Estimates, from a fitted model

ML-estimated band gap [electronvolts]:
GeS0.8Se0.2 (space group Pnma): 1.48
Bi2Se1.6Te1.4: 0.24
KCa3O4: 5.87
Mo2Nb3RbO12: 1.87
Ga3Na3As4S16: 2.54
Cu2ZnSn0.2Ge0.8S4: 1.98
Ta4S3.3Cu2O7.7: 1.74
LiSbCr2O8: 1.85